Surrogate-model predictions

Formula	Space group	System	Functional	Result
monoclinic HfO2	P21/c	interstitial Li next to interstitial Mn	ML-HSE06 hybrid DFT	binding energy (positive if they attract) (Li_i(-1) + Mn_i(-1) → Li_i–Mn_i(-2)) 0.34 eV
baddeleyite (zirconia)	-	K$_{Zr}$-Ta$_{Zr}$	ML-HSE06 hybrid DFT	binding energy (positive if they attract) (K_Zr(-3) + Ta_Zr(0) → K_Zr–Ta_Zr(-3)) 0.18 eV
alpha-alumina	-	Mg$_{Al}$-Na$_{i}$	ML-HSE06 hybrid DFT	binding energy (positive if they attract) (between neutral defects) 7.92 eV